Properties predicted by machine learning.

SrAs2F12 (C2) by ML-HSE06 -> predicted E_g^dir (with SOC) 8.1 eV
Rb3Na2Mo5O10 (R-3m) by ML-r2SCAN+U -> energy of the lowest non-ferromagnetic order relative to the ferromagnetic state -105 meV per magnetic atom
Hf₂TiZn (P4/mmm, tetragonal) by ML-r2SCAN -> visible light transmittance of a 10 nm film 23 %
AlGa₃Bi₄As₈ (P6̄m2, hexagonal) by ML-r2SCAN+rVV10 and r2SCAN -> maximum clamped-film piezoelectric constant e_31,f 0.25 C m⁻²